Estimates, from a fitted model

For each compound: ML-estimated average atomic volume [Å³/atom]; ML-estimated bulk modulus [GPa]; ML-estimated enthalpy of formation from the elements [eV/atom]
SrNd2S2F4 | 17.3 90 -3.6
AgTe6W6 | 25 37 -0.10
Al2Ba2Na2PO4F9 | 12.9 64 -3.5
Ag6GeWO8 | 14.3 90 -1.0
Tl0.8In0.63Sn0.37Se2 | 29 23 -0.52
Pr5Si3SeB12 | 13.9 130 -0.74
GaCsSe2O8 | 16.2 29 -1.3
NaZnH3 | 12.0 21 -0.17
AlH4C6NCl4O2 | 15.7 10 -0.60
KBa2Nb3O10 (space group P21/m) | 14.9 90 -3.0
AlTmSi2O7 | 11.4 170 -3.5
Bi2Be2GeO7 | 12.4 100 -2.0
Nd2Mn3P7Au9 | 18.0 110 -0.47
GaNiNaF6 | 12.1 68 -2.7
Fe3C4Cl5O10 | 16.4 22 -1.3
LiC4O3N2H7 | 8.8 18 -0.61